1. As₄Ce₃La in Pmmm: ML-r2SCAN+rVV10 formation energy -1.73 eV/atom
2. Na2Ta2InSbSe13 in P21: ML-r2SCAN+rVV10 formation energy -0.69 eV/atom
3. Ti4BN2 in Cmcm: ML-r2SCAN formation energy -1.43 eV/atom
4. Ag₅MgPd₆ in Cmmm: ML-r2SCAN formation energy -0.20 eV/atom
5. Bi2HfS5 in Pnma: ML-r2SCAN+rVV10 formation energy -0.92 eV/atom
6. C₂ScTa₄ in Cmcm: ML-r2SCAN formation energy -0.52 eV/atom
7. As₄Mg₃Pd₂Zn₂ in R3m: ML-r2SCAN formation energy -0.52 eV/atom
8. Ba₂Mg₅O₈Sc₂ in R3̄m: ML-r2SCAN formation energy -2.74 eV/atom